Learned estimates of DFT results for real and hypothetical materials (not calculations):

LiScP2O7 (C2) / ML-r2SCAN (remark: without LO-TO splitting) / ω_max(Γ): 1171 cm^-1
amorphous Co68Zr19Mg8Si5 oxide / ML-r²SCAN+rVV10 (remark: a learned potential made the glass) / density (d): 5.2 g/cc
Sc₂AgKO₄ (#164), (011̄1) slab / ML-r²SCAN+rVV10 / surface energy per unit area: 1.0 J m-2
AuNaF₆ (#2) / ML-r2SCAN / optical permittivity ε_opt: 2.5
Ga₃Cr₂₄Al₂₁Ti₁₆ (#143), (101̄0) slab / ML-RPBE / RPBE adsorption energy of N: -2.2 eV
Ca₃GeSi₂O₉ (#2) / ML-r2SCAN (remark: without LO-TO splitting) / ω_max(Γ): 1054 cm^-1
tin-iron-zirconium glass (53 at.% Sn, 28 at.% Fe and 19 at.% Zr) / ML-r2SCAN (remark: a learned potential made the glass; the modulus is about 15% above a fully relaxed glass's) / modulus of elasticity: 69 GPa
InₓGa₁₋ₓAs (x = 0.3125)/InₓAl₁₋ₓP (x = 0.125) on In₀.₃₇₅Ga₀.₆₂₅As(001) / ML-HSE06+SOC (remark: this method failed a lab check) / valence band lineup (In₀.₃₁₂₅Ga₀.₆₈₇₅As measured from In₀.₁₂₅Al₀.₈₇₅P): 0.7 eV
Ti₂RaO₅ (#62) / ML-r²SCANh / static dielectric constant κ: 18
Cu₅Pd₇Y (#44), Y and Pd on each other's sites, charge: 0 / ML-r2SCAN / formation energy of a close antisite pair: 1.8 eV
AuHf/a-HfO₂, with 4.5 interfacial O atoms per nm² / ML-r2SCAN (remark: a learned potential made the glass) / unrelaxed work of separation: 4.1 J m-2
dilanthanum trisulfide (La₂S₃) (#167), temperature: 300 / ML-r2SCAN / average LTC at 300 K excluding isotope scattering, from r2SCAN Boltzmann transport calculations: 3 W/(m K)
AlZn₂RhLa₄ (#166), (101̄1) slab / ML-r2SCAN / work function φ: 2.9 eV
TaV2 on Si(001) / ML-r2SCAN / specific interface energy γ_i: 0.2 J m-2
amorphous Zr66Ni29W5 oxide / ML-r²SCAN+rVV10 (remark: a learned potential made the glass) / modulus of elasticity: 127 GPa
As₆Nb₃Ga (#11) / ML-r2SCAN / estimated band gap: 0.0 eV
Pd₃MgB (#62) / ML-r2SCAN / G: 42 GPa
Fe14CoGe (Cmmm), (110) surface / ML-r2SCAN / surface energy per unit area: 2.4 J m-2
amorphous Zr-Nb-O (cation ratio Zr:Nb = 63:37) / ML-r²SCAN+rVV10 (remark: a learned potential made the glass) / density (d): 5.2 g/cc
Ni₈Mn₄Sb₇As (#99), (112) slab / ML-r2SCAN / r²SCAN ΔE_ads(O): 0.2 eV
amorphous tellurium-selenium (78 at.% Te and 22 at.% Se) / ML-r²SCAN+rVV10 (remark: a learned potential made the glass) / density (d): 5.5 g/cc
AcLaO₂S (#107) / ML-HSE06 / estimated band gap: 4.1 eV
amorphous Si31Se69 / ML-HSE06 (remark: a learned potential made the glass) / estimated E_g excluding tail states: 3.0 eV
Ti₂ScLi₃Se₆ (#12), (101̄) slab / an ML model of the study of adsorption in HSE06 (starting from r²SCAN's structures) / ΔE_O* (HSE06): 0.1 eV
Fe₄Ni₃V₃Si₂C₂ (#216) / ML-r2SCAN / G: 109 GPa
AlAs₁₋ₓSbₓ (x = 0.625)/InₓGa₁₋ₓSb (x = 0.0625) on InP(001) / ML-HSE06+SOC (remark: this method failed a lab check) / valence band lineup (AlAs₀.₃₇₅Sb₀.₆₂₅ measured from In₀.₀₆₂₅Ga₀.₉₃₇₅Sb): -0.8 eV
NiPtSe4 (P2/m) / ML-r²SCAN+rVV10 / enthalpy of formation: -0.4 eV atom⁻¹
amorphous La-Si-O (cation ratio La:Si = 67:33) / ML-r²SCAN+rVV10 (remark: a learned potential made the glass) / density (d): 5.3 g/cc
Fe5Al2B (I4/mcm) / ML-r2SCAN / direction-averaged coefficient of linear thermal expansion (CLTE) at 300 K: 12 ppm/K
W₃Mo₃Ni₇V₆Ti₃ (#12) / ML-r²SCAN+D4 / estimated band gap: 0.0 eV
MnIn18B17As35Se (Pm) / ML-r²SCAN+rVV10 / G: 48 GPa
ZnPt₂Rh (#123), (212) slab / ML-r2SCAN / work function φ: 4.9 eV